Surrogate-model predictions for possibly hypothetical materials (not calculations):

When La2Au4ZnGa3 [P-4m2] is calculated with ML-DFT-HSE06, the estimated band gap Eg is 0.00 eV.
We ran ML-r2SCAN+rVV10 with HSE06 band edges on the ML PtTe2/NbC(100) interface (remark: this method failed a lab check) and found that its electron barrier height is 0.50 eV.
When CaNi2TeO6 [R3] is calculated with ML-DFT-r2SCAN (remark: without LO-TO splitting), the highest phonon wavenumber at q = 0 (without LO–TO splitting) is 695 cm-1.
When an O vacancy defect (v_O) in Ra2MgWO6 [Fm-3m] is calculated with ML-DD-RSH-CAM (remark: further charges may be stable), the (+1/0) defect level above the top of the valence band is 4.75 eV.
When Ba vacancy in BaGa2O4 [Pnma] is calculated with ML-DFT-HSE06 (remark: further charges may be stable), the (+1/0) defect level above the top of the valence band is 0.83 eV.
We ran ML-r2SCAN+rVV10 on ZnBe4Se4S(001) [P21] and found that its ionization potential (IP) is 6.40 eV.
We ran ML-DFT-r2SCAN on Sr5(PO4)3F [Cm] and found that its optical permittivity ε_opt is 2.69.
When a film of a-Ta0.7Si0.3O2.35 on Ge is calculated with ML-r2SCAN with hybrid band edges (remark: a learned potential made the glass; this method failed a lab check), the conduction band offset ΔEc (positive if lower in the semiconductor) is 1.86 eV.
When Y6Sc8Ti3Zn3Au3(01-12) [R3] is calculated with an ML model of the study of adsorption in HSE06 (starting from r2SCAN's structures), the adsorption energy E_ads of HCOO calculated with the HSE06 hybrid functional is -3.88 eV.
When Ta3NbGaGe7(114) [Imm2] is calculated with ML-DFT-r2SCAN, the specific surface energy is 1.48 J m-2.
When Ga-doped Cu at 400 K is calculated with ML-DFT-r2SCAN, the free energy of solute segregation to grain boundaries is -0.23 eV.
When CaSnO3 [R-3] is calculated with ML-r2SCAN+rVV10, the mean κ_lat at room temperature with no phonon–isotope scattering (r2SCAN phonon BTE) is 12.9 W/(m K).
When a film of Al(001) on NaF(110) is calculated with ML-r2SCAN+rVV10 (remark: this method failed a lab check), the interfacial work of separation is 0.60 J m-2.
When In0.5Ga0.5Sb/In0.5Al0.5Sb on InAs0.3125Sb0.6875(110) is calculated with ML-HSE06 + spin-orbit coupling (remark: this method failed a lab check), the valence band offset ΔEv (positive if lower in the second layer) is 0.24 eV.
We ran ML-DFT-r2SCAN on YCuTe2 [P3m1] and found that its bulk modulus is 55 GPa.
We ran ML-DFT-r2SCAN on HfZr3In4 [P3m1] and found that its bulk modulus is 98 GPa.
We ran ML-DFT-r2SCAN on NiAs-type RhTe and found that its room-temperature resistivity is 25.6 μΩ-cm.
When In on Cd's site in MgCdSn2As4 [I-4] is calculated with ML-DD-RSH-CAM (remark: further charges may be stable), the (+1/0) defect level above the top of the valence band is 0.93 eV.
When YSc2Ga5RhAu [Imma] is calculated with ML-DFT-r2SCAN, the unscreened plasma frequency is 3.10 eV.
We ran ML-r2SCAN and r2SCAN+rVV10 on Li2WSe4 [I-42m] and found that its total (electronic + ionic) dielectric constant is 6.46.
We ran ML-DFT-r2SCAN on V6GaAs [Pm-3] and found that its unscreened plasma frequency is 3.17 eV.
When Mg5PdS4O11(11-24) [P-31c] is calculated with ML-r2SCAN+rVV10, the ionization potential (IP) is 5.43 eV.
We ran ML-RPBE on Hf7WN8(110) [Fm-3m] and found that its RPBE ΔE_ads(*N) is -1.23 eV.
We ran ML-r2SCAN with HSE06 band edges on a F substitutional on O (F_O) in ZnGa3ON3 [P1] (remark: further charges may be stable) and found that its (+1/0) defect level above the top of the valence band is 2.56 eV.